Neural-network predictions for materials that may not exist (not simulated directly)

ML-r2SCAN run on orthorhombic RbNaZrS3 (space group Cmcm, no. 63) finished: volume = 27 Å^3/atom
ML-r2SCAN run on cubic TiRhCuGa (space group F-43m, no. 216) finished: magnon energy bandwidth = 102 meV
ML-r2SCAN+rVV10 run on rhombohedral C7H7F2N (space group R-3, no. 148) finished: valence band DOS mass = 14 mₑ
ML-r2SCAN+U run on tetragonal SrNiF4 (space group I41/a, no. 88), (112) surface plane, from the bulk band edges finished: conduction band minimum below the vacuum level = 2.8 eV
ML-r2SCAN run on AgEuGeO4 (space group Pnma) finished: predicted dE_g^dir/d ln V = -0.7 eV
ML-r2SCAN run on tetragonal Pd7GaSb2Te2 (space group I4/mmm, no. 139) finished: interband ε2 at 1.5 eV = 37
ML-r2SCAN run on tetragonal CaSi3 (space group I4/mmm, no. 139) finished: interband ε2 at 3 eV = 18
ML-HSE06 run on orthorhombic C14H22N2Sn (space group Cmcm, no. 63) finished: predicted direct gap Eg,dir with spin-orbit coupling included = 2.8 eV
ML-r2SCAN run on monoclinic SrMo3O10 (space group P21/c, no. 14), (001) surface plane, from the bulk band edges finished: conduction band minimum below the vacuum level = 4.9 eV
ML-r2SCAN run on hexagonal Gd2Al3As3O15 (space group P63cm, no. 185) finished: electron polaron binding energy = 156 meV
ML-HSE06 run on triclinic Cu7HfGeCr3O20 (space group P1, no. 1) finished: energy by which FM order is favored over the best competing order = -14 meV per magnetic atom
ML-r2SCAN run on rhombohedral V3Fe6B4Mo3O4 (space group R-3m, no. 166) finished: Js = 0.13 T